Estimated by a model fitted to DFT

estimated DFT-HSE06 predicts that Hf on Be's site next to interstitial Ni in wurtzite BeO (P63mc) has a binding energy (positive if they attract) (Hf_Be(0) + Ni_i(-2) → Hf_Be–Ni_i(-2)) of 2.4 eV.